Estimates, from a fitted model

ML-estimated band gap E_g [electronvolts]
Ba<sub>3</sub>BrO<sub>10</sub>V<sub>3</sub>, 2.88
potassium beryllium molybdenum oxide K<sub>6</sub>Be<sub>4</sub>Mo<sub>6</sub>O<sub>19</sub> (R-3, No. 148), 1.67
Cd<sub>0.5</sub>Sr<sub>0.5</sub>Hg<sub>2</sub>SeO<sub>6</sub>, 2.88
copper ruthenium oxide CuRuO<sub>2</sub>, 1.11
C<sub>2</sub>H<sub>5</sub>P<sub>3</sub>N<sub>4</sub>SeCl<sub>4</sub>, 3.68
Li<sub>0.95</sub>N<sub>0.05</sub>In<sub>2</sub>CuSe<sub>4</sub>, 1.39
Bi<sub>0.15</sub>Sb<sub>0.85</sub>I<sub>3</sub>, 1.93
barium lithium gadolinium phosphide Ba<sub>3</sub>Li<sub>3</sub>GdP<sub>4</sub>, 1.26
Zn<sub>2</sub>GeSe<sub>4</sub>, 2.11
BiSe<sub>3</sub>Tl, 0.66
Tl<sub>2</sub>Sn(SbSe<sub>3</sub>)<sub>2</sub>, 0.90
Na<sub>2</sub>Zn(SnSe<sub>3</sub>)<sub>2</sub>, 2.14
Rb<sub>2</sub>PtBr<sub>4</sub>F<sub>2</sub>, 1.82
Rb0.16Cs1.84AgBiCl6, 2.72
zinc mercury telluride Zn<sub>0.52</sub>Hg<sub>0.48</sub>Te, 0.69
rubidium indium arsenide Rb<sub>6</sub>InAs<sub>3</sub>, 0.71
Rb2Sn0.9Te0.1Br3Cl3, 2.72
sodium molybdenum sulfide Na<sub>2</sub>MoS<sub>4</sub>, 2.17
Er₂InO₄Cl, 4.26
strontium selenide SrSe<sub>2</sub>, 1.76
europium calcium chromium oxide EuCa<sub>3</sub>Cr<sub>4</sub>O<sub>12</sub>, 1.07
rubidium thallium chromium oxide Rb<sub>0.25</sub>Tl<sub>0.75</sub>Cr<sub>5</sub>O<sub>8</sub>, 2.21
AgBaPO<sub>4</sub>, 4.12
Ag1.61Na1.39YCl6, 4.23